Ni₂Pd₆Au (C2/m), gold vacancy migration, path: the easiest
functional: ML-r2SCAN on a learned potential's paths
migration energy ΔE_m: 1.12 eV

double perovskite La₂MgGeO₆, diffusion of interstitial magnesium, ion charge: 2, path: the easiest
functional: ML-HSE06 on a learned potential's paths
migration energy ΔE_m: 0.25 eV

Ra2P2S6 (P-1), S migration by the vacancy mechanism, path: the easiest
functional: ML-HSE06 on a learned potential's paths
migration energy ΔE_m: 0.77 eV

BaSe (Fm3̄m), selenium vacancy migration, ion charge: -2, path: the easiest
functional: ML-r2SCAN+rVV10 on a learned potential's paths
migration energy ΔE_m: 1.60 eV

ZrFeIrIn (F4̄3m), iridium vacancy migration, path: the easiest
functional: ML-r2SCAN on a learned potential's paths
migration energy ΔE_m: 2.53 eV

Hf2N (P-3m1), Hf migration by the vacancy mechanism, path: the easiest
functional: ML-r2SCAN on a learned potential's paths
migration energy ΔE_m: 2.27 eV

AgGaCl₄ (P2₁/c), silver vacancy migration, ion charge: 1, path: the easiest
functional: ML-r2SCAN+rVV10 on a learned potential's paths
migration energy ΔE_m: 0.50 eV

Ba3SrTa2O9 (P63/mmc), Ba migration by the interstitial mechanism, charge: 2, path: the easiest
functional: ML-r2SCAN on a learned potential's paths
migration energy ΔE_m: 0.46 eV

Sr₂O(O₃) (P4₂), oxygen vacancy migration, ion charge: 2, path: the easiest
functional: ML-r2SCAN on a learned potential's paths
migration energy ΔE_m: 0.96 eV

Y2W3O12 (C2/c), Y migration by the vacancy mechanism, charge: 3, path: the easiest
functional: ML-HSE06 on a learned potential's paths
migration energy ΔE_m: 2.30 eV

SrMg₂O₃ (P4₂/mnm), diffusion of interstitial magnesium, ion charge: 2, path: the easiest
functional: ML-r2SCAN+rVV10 on a learned potential's paths
migration energy ΔE_m: 0.84 eV

Pt, diffusion of interstitial platinum, path: the easiest
functional: ML-r2SCAN on a learned potential's paths
migration energy ΔE_m: 0.68 eV

CaZnS₂ (P6₃mc), sulfur vacancy migration, ion charge: -2, path: the easiest
functional: ML-r2SCAN on a learned potential's paths
migration energy ΔE_m: 0.88 eV

ordered Hg₀.₂₅Zn₀.₇₅Te (I4̄2m), diffusion of interstitial zinc, ion charge: 2, path: the easiest
functional: ML-r2SCAN on a learned potential's paths
migration energy ΔE_m: 0.61 eV

BaIrO3 (C2/c), O migration by the vacancy mechanism, path: the easiest
functional: ML-r2SCAN on a learned potential's paths
migration energy ΔE_m: 1.80 eV

Cu₃AsF₄ (I4̄), copper vacancy migration, ion charge: 1, path: the easiest
functional: ML-r2SCAN on a learned potential's paths
migration energy ΔE_m: 0.26 eV

Rb3BP2 (C2/c), B migration by the vacancy mechanism, charge: 3, path: the easiest
functional: ML-HSE06 on a learned potential's paths
migration energy ΔE_m: 1.13 eV

AuCAs (P2/m), As migration by the vacancy mechanism, path: the easiest
functional: ML-r2SCAN on a learned potential's paths
migration energy ΔE_m: 1.35 eV

Mg2Zn3SiTeSe2S2 (Cmc21), Se migration by the interstitial mechanism, path: the easiest
functional: ML-r2SCAN+rVV10 on a learned potential's paths
migration energy ΔE_m: 0.59 eV

LaSiP3 (Pna21), Si migration by the interstitial mechanism, charge: 3, path: the easiest
functional: ML-r2SCAN on a learned potential's paths
migration energy ΔE_m: 0.71 eV

MnRh₂O₄ (Pnma), oxygen vacancy migration, ion charge: 3, path: the easiest
functional: ML-HSE06 on a learned potential's paths
migration energy ΔE_m: 1.05 eV

Sb₂Te₂Ru₂SeS₄ (C2/m), selenium vacancy migration, ion charge: 2, path: the easiest
functional: ML-HSE06 on a learned potential's paths
migration energy ΔE_m: 2.05 eV

Ba6La2In4O15 (Cc), La migration by the interstitial mechanism, charge: 2, path: the easiest
functional: ML-r2SCAN on a learned potential's paths
migration energy ΔE_m: 1.08 eV

NbP (P3̄), diffusion of interstitial phosphorus, path: the easiest
functional: ML-r2SCAN on a learned potential's paths
migration energy ΔE_m: 1.31 eV

cubic Yb₂Ge₂O₇, diffusion of interstitial oxygen, path: the easiest
functional: ML-r2SCAN+U on a learned potential's paths
migration energy ΔE_m: 0.86 eV

Cu₂SiS₃ (P3₁), silicon vacancy migration, ion charge: 1, path: the easiest
functional: ML-r2SCAN on a learned potential's paths
migration energy ΔE_m: 1.09 eV

LiCrFeF₆ (P321), diffusion of interstitial lithium, ion charge: 1, path: the easiest
functional: ML-r2SCAN+U on a learned potential's paths
migration energy ΔE_m: 0.39 eV

Fr4Sr3CaBi4 (Pm), Sr migration by the vacancy mechanism, charge: 3, path: the easiest
functional: ML-HSE06 on a learned potential's paths
migration energy ΔE_m: 0.82 eV

ordered TiGe₀.₂₅Si₀.₇₅ (P2₁/m), silicon vacancy migration, path: the easiest
functional: ML-r2SCAN on a learned potential's paths
migration energy ΔE_m: 0.90 eV

Y6VBC3O19 (P-3m1), B migration by the vacancy mechanism, charge: 3, path: the easiest
functional: ML-HSE06 on a learned potential's paths
migration energy ΔE_m: 2.32 eV

Sr₂SnO₄ (I4/mmm), strontium vacancy migration, ion charge: 2, path: the easiest
functional: ML-r2SCAN on a learned potential's paths
migration energy ΔE_m: 1.34 eV

Sc₂Zr₂N₃ (C2/m), diffusion of interstitial nitrogen, path: the easiest
functional: ML-r2SCAN on a learned potential's paths
migration energy ΔE_m: 1.65 eV